At the ML-r2SCAN+rVV10 with HSE06 band edges level, Pn-3m Cu2O(110) on R3m InSe(0001) shows a valence offset (film less substrate) of 0.62 eV.

According to ML-r2SCAN+rVV10 with HSE06 band edges, hexagonal LaBr3(10-11) grown on rhombohedral MoS2(0001) has a valence offset (film less substrate) of -1.97 eV.

According to ML-r2SCAN+rVV10 with HSE06 band edges, R-3m Th3N4(0001) on P4/nmm SmSF(001) (remark: 4f levels left out) has a valence offset (film less substrate) of 1.35 eV.

At the ML-r2SCAN+rVV10 with HSE06 band edges level, c-BN(110) grown on trigonal La2O3(0001) shows a valence offset (film less substrate) of 0.41 eV.

According to ML-r2SCAN+rVV10 with HSE06 band edges, monoclinic LaVO4(010) grown on cubic AlAs(110) has a valence offset (film less substrate) of -3.88 eV.

At the ML-r2SCAN+rVV10 with HSE06 band edges level, cubic AlAs(110) grown on rhombohedral AlF3(01-12) shows a valence offset (film less substrate) of 6.63 eV.

According to ML-r2SCAN+rVV10 with HSE06 band edges, orthorhombic ZnSb(001) grown on cubic Ge(111) has a valence offset (film less substrate) of -0.17 eV.

At the ML-r2SCAN+rVV10 with HSE06 band edges level, cubic Xe(100) grown on hexagonal CaAgAs(10-10) shows a valence offset (film less substrate) of -5.43 eV.

According to ML-r2SCAN+rVV10 with HSE06 band edges, tetragonal CuInS2(101) grown on tetragonal AgTaF6(001) has a valence offset (film less substrate) of 2.30 eV.

At the ML-r2SCAN+rVV10 with HSE06 band edges level, ε-GaSe(0001) grown on rhombohedral Al4C3(0001) shows a valence offset (film less substrate) of -0.80 eV.

According to ML-r2SCAN+rVV10 with HSE06 band edges, hexagonal BaNiO3(10-10) grown on cubic CaS(100) has a valence offset (film less substrate) of -1.73 eV.

At the ML-r2SCAN+rVV10 with HSE06 band edges level, β-K2SO4(100) grown on tetragonal CuBSe2(110) shows a valence offset (film less substrate) of -1.39 eV.

At the ML-r2SCAN+rVV10 with HSE06 band edges level, Cm B4C(010) on Fm-3m CaF2(111) shows a valence offset (film less substrate) of 4.98 eV.

At the ML-r2SCAN+rVV10 with HSE06 band edges level, Pna21 BeSiN2(010) on I4/mmm Rb2CaH4(001) shows a valence offset (film less substrate) of 0.67 eV.

According to ML-r2SCAN+rVV10 with HSE06 band edges, C2/c SrGa4O7(110) on P63/mmc InGaO3(0001) has a valence offset (film less substrate) of 0.13 eV.

According to ML-r2SCAN+rVV10 with HSE06 band edges, rhombohedral BaTiF6(01-12) grown on cubic Li2Te(111) has a valence offset (film less substrate) of -5.82 eV.

According to ML-r2SCAN+rVV10 with HSE06 band edges, orthorhombic AlGaN2(100) [wurtzite (11-20)] grown on cubic Si(100) has a valence offset (film less substrate) of -2.30 eV.

At the ML-r2SCAN+rVV10 with HSE06 band edges level, trigonal CaO2H2(0001) grown on hexagonal GaN(0001)A shows a valence offset (film less substrate) of -1.27 eV.

According to ML-r2SCAN+rVV10 with HSE06 band edges, orthorhombic SrGa2Te4(110) grown on trigonal La2O3(0001) has a valence offset (film less substrate) of 1.44 eV.

According to ML-r2SCAN+rVV10 with HSE06 band edges, I-42d AgInSe2(110) on Fm-3m CaS(100) has a valence offset (film less substrate) of 0.93 eV.

According to ML-r2SCAN+rVV10 with HSE06 band edges, cubic Si(100) grown on rhombohedral LiRhO2(10-14) has a valence offset (film less substrate) of 1.20 eV.

At the ML-r2SCAN+rVV10 with HSE06 band edges level, Aea2 Si2CN4(100) on F-43m GaAs(110) shows a valence offset (film less substrate) of -1.92 eV.

At the ML-r2SCAN+rVV10 with HSE06 band edges level, tetragonal Y2Ge2O7(001) grown on cubic BaSnO3(100) shows a valence offset (film less substrate) of -1.07 eV.

According to ML-r2SCAN+rVV10 with HSE06 band edges, Th3P4-type Th3Sb4(110) grown on hexagonal WS2(0001) has a valence offset (film less substrate) of 0.77 eV.